Values estimated by a neural network for real and hypothetical materials (not first-principles results).

[ML-r2SCAN+U] Tb3Si2S8I (C2/c, #15) (remark: 4f levels left out): estimated band gap Eg = 2.88 eV